Surrogate-model predictions

orthorhombic MoO<sub>3</sub> (100) with a rhombohedral SrCN<sub>2</sub> (01-12) overlayer; ML-predicted r2SCAN+rVV10; work of separation: 0.5 J/m²